Machine-learning estimates, not calculations

zinc-blende ZnSe (F-43m), B-on-Zn substitution and an extra Na atom between lattice sites on neighbouring sites
functional: ML-estimated HSE06
binding energy (positive if they attract) (between neutral defects): 0.74 eV